A fitted model's guesses for possibly hypothetical materials.

Re(0001)/Nb2O5(111) was studied in ML-r2SCAN+rVV10 with HSE06 band edges, where its electron injection barrier equals 0.6 eV.

Within ML-HSE06 + spin-orbit coupling, GaAs/InxAl1−xAs (x = 0.0625), (001) orientation, at the in-plane lattice constant of GaAs0.8125P0.1875 (remark: this method failed a lab check) is found to have a conduction band offset Ec(In0.0625Al0.9375As) − Ec(GaAs) of 0.0 eV.